Note: every value here is a machine-learned estimate of the named method's result; none was calculated or measured. Some random noise has been added.

If estimated HSE06 is used for zinc-blende CdTe containing the Sc_Cd substitutional defect and the Au_i defect as nearest neighbours (remark: all defects neutral), the resulting binding energy is about 0.54 eV.
Turning to Cu(111) bonded to trigonal boria-type B2O3(01-11) with a sheet density of 9.0e14 B atoms per cm² in between (remark: not checked against measurements), the estimated r2SCAN work of adhesion (energy per area to part the interface into relaxed surfaces, leaving the impurity where the energy is lower) amounts to 0.08 J/m².
The table lists the estimated r2SCAN bulk-to-interface transfer energy (dopant energy at the best interface site minus that in the semiconductor) for a single Sb atom replacing Si where WSi2 meets Si(001) (remark: an idealized interface) as about -0.7 eV.
For a system consisting of one O atom in an interstitial position and one S atom in place of a host N atom on neighbouring sites in Si3N4 (P63/m), the estimated HSE06 neutral complex binding energy is about 3.4 eV.
Here the cluster binding energy (isolated neutral vacancy and dopants minus the neutral cluster) for the dopant-decorated vacancy InSe2V in Ge (Fd-3m) is given by estimated HSE06 as 5.2 eV.
For C containing interstitial S and one N atom in an interstitial position as nearest neighbours, the binding energy (neutral pair relative to its separate neutral parts, positive if bound) expected from estimated HSE06 is 6.06 eV.
For the pair dissociation energy (energy needed to split the neutral pair into isolated neutral defects) for one W atom in place of a host Si atom paired with the Ge-on-Si substitution at nearest-neighbour distance in Si (Fd-3m), the estimated HSE06 value is 0.1 eV.
The estimated HSE06 prediction for the pair binding energy (neutral charge states, negative if unbound) of H substituting for P adjacent to O substituting for P in zinc-blende InP is 1.3 eV.
For a system consisting of Si substituting for O in the first coordination shell of the Sb_O substitutional defect in CeO2, the estimated HSE06 neutral complex binding energy is -0.8 eV.
